Approximate values from a learned model for known or invented materials (not calculations):

monoclinic Ca18Bi5P10 [C2, no. 5] was studied in ML-r²SCAN+rVV10, where its plasma frequency equals 1.21 eV.
hexagonal TiB2(10-12) on PbFCl-type LaSF(001), lattice match 2 was studied in ML-r²SCAN+rVV10 with HSE06 band edges (remark: this method failed a lab check), where its electron barrier equals -0.22 eV.
Within ML-r²SCAN+rVV10 with HSE06 band edges, P63/mmc SrAgP(10-14) on Pnma Sr3SiO(001) is found to have a valence offset (film less substrate) of -0.14 eV.
an orthorhombic CH3N5OZn(011) slab [Pbcm, no. 57] was studied in ML-r²SCAN+rVV10, where its surface energy equals 0.38 J/m2.
monoclinic SrScMn5In2AgSn [Pm, no. 6] was studied in ML-r2SCAN, where its predicted band gap equals 0.00 eV.
LaSc3Bi2Au2O12 [P1] was studied in ML-r²SCAN+rVV10, where its predicted band gap equals 1.98 eV.
Within ML-HSE06, orthorhombic In2O (indium suboxide) [Cccm, no. 66] is found to have a predicted band gap of 0.00 eV.
a WSe2 monolayer channel with an Al2Sn2O7 dielectric was studied in ML-r²SCAN with hybrid band edges (remark: a learned potential made the glass; this method failed a lab check), where its electron barrier equals -1.07 eV.
orthorhombic GeNbO [Amm2, no. 38] was studied in ML-r2SCAN, where its bulk modulus equals 155 GPa.
Within ML-r2SCAN, crystalline TaVN2 on amorphous SiO2 (remark: a learned potential made the glass) is found to have a unrelaxed work of separation of 1.15 J/m².
Within ML-HSE06, O substituting for P (OP) in hexagonal SrIn2P2 [P6_3/mmc, no. 194] (remark: further charges may be stable) is found to have a transition level above valence band (0/-1) of 0.51 eV.
Within an ML model of a dielectric-dependent hybrid with spin–orbit coupling, CaSn0.5Ge0.5O3/NaSbO3 on SrTiO3(001) (remark: this method failed a lab check) is found to have an electron barrier from the first layer into the second of -1.66 eV.
Within ML-r²SCAN with HSE06 band edges, a P-on-Se antisite defect (PSe) in rhombohedral CdGaPSe [R3m, no. 160] (remark: further charges may be stable) is found to have a transition level above valence band (0/-1) of 0.37 eV.
Within ML-r2SCAN, a monoclinic ordered FeGaSe1.5S0.5(20-1) slab [C2, no. 5] is found to have a surface energy of 0.46 J/m2.
monoclinic IrV5Te12 [Cm, no. 8] was studied in ML-r2SCAN, where its plasma frequency equals 1.37 eV.
Within ML-r2SCAN, the (310) surface of Gd2HfO5 [C2/c] is found to have an ionization energy of 5.99 eV.